Surrogate-model predictions

Crystal & Space group & System & Method & Remark & ε(2-/4-) − E$_{v}$ [eV] \\
\hline
HfO$_{2}$ (hafnium oxide) & Pca2$_{1}$ & complex formed by a substitutional Y impurity at the Hf site and a substitutional W impurity at the Hf site & ML-estimated hybrid DFT (HSE06) & shallow levels aren't counted & 5.27 \\